## (201) SnO2 surface in Pa-3, No. 205
ML-r2SCAN+rVV10 results
surface energy γ: 1.8 J/m2